# Approximate values from a learned model for real and hypothetical materials

TaFeCo4 (space group F-43m) | ML-DFT-r2SCAN | first (lowest) plasmon energy: 13.1 eV
TiCrIrZn intermetallic (space group F-43m) | ML-DFT-r2SCAN | first (lowest) plasmon energy: 15.9 eV
LaPd2Ga3 intermetallic (space group P6/mmm) | ML-DFT-r2SCAN | first (lowest) plasmon energy: 13.2 eV
SrRh3Au intermetallic (space group I4mm) | ML-DFT-r2SCAN | first (lowest) plasmon energy: 9.4 eV
CaMnFe2Au2 (space group Pnma) | ML-DFT-r2SCAN | first (lowest) plasmon energy: 11.1 eV
BaSr3Ca4La8Pd4 (space group P4/mmm) | ML-DFT-r2SCAN | first (lowest) plasmon energy: 9.0 eV
Ca2Pd4AsGa3 (space group P-4m2) | ML-DFT-r2SCAN | first (lowest) plasmon energy: 12.5 eV
V5W5Cr2 intermetallic (space group C2/m) | ML-DFT-r2SCAN | first (lowest) plasmon energy: 12.4 eV
HfNi9Ga2 (space group P4/mmm) | ML-DFT-r2SCAN | first (lowest) plasmon energy: 16.3 eV
HfMgMn2Fe2 (space group Fd-3m) | ML-DFT-r2SCAN | first (lowest) plasmon energy: 15.6 eV
WVBi2 (space group P4/mmm) | ML-DFT-r2SCAN | first (lowest) plasmon energy: 16.5 eV
MgCu9Sn2 intermetallic (space group R-3m) | ML-DFT-r2SCAN | first (lowest) plasmon energy: 13.2 eV
Ca2Sc3AuSn4 (space group P-4m2) | ML-DFT-r2SCAN | first (lowest) plasmon energy: 12.8 eV
La3Cu4Ga4 intermetallic (space group Immm) | ML-DFT-r2SCAN | first (lowest) plasmon energy: 12.9 eV
Pt7Sc3 intermetallic (space group Pmn2_1) | ML-DFT-r2SCAN | first (lowest) plasmon energy: 12.2 eV
CaMg11Al intermetallic (space group C2/m) | ML-DFT-r2SCAN | first (lowest) plasmon energy: 11.2 eV
Hf3PC4 (space group R-3m) | ML-DFT-r2SCAN | first (lowest) plasmon energy: 21.0 eV
Zr3Tc2CoZn3 intermetallic (space group P-62m) | ML-DFT-r2SCAN | first (lowest) plasmon energy: 15.7 eV
La2Ag6In intermetallic (space group P-3m1) | ML-DFT-r2SCAN | first (lowest) plasmon energy: 9.9 eV
scandium lithium zinc germanide Sc2Li4ZnGe3 (space group F-43m) | ML-DFT-r2SCAN | first (lowest) plasmon energy: 14.1 eV
V2Fe3Mn intermetallic (space group P6_3/mmc) | ML-DFT-r2SCAN | first (lowest) plasmon energy: 10.3 eV
Ti2C (space group P-3m1) | ML-DFT-r2SCAN | first (lowest) plasmon energy: 15.4 eV
Zr3TiC2As2 (space group I222) | ML-DFT-r2SCAN | first (lowest) plasmon energy: 19.7 eV
Ti3Re2AgCd intermetallic (space group Cmmm) | ML-DFT-r2SCAN | first (lowest) plasmon energy: 12.8 eV